| formula | symmetry | method | isochoric specific heat at 298 K [J/(g K)] |
|---|---|---|---|
| CaMgCr(PO4)2 | P-1 | ML-r²SCAN+U | 0.706 |
| Sm3AlO | Pm-3m | ML-r2SCAN | 0.233 |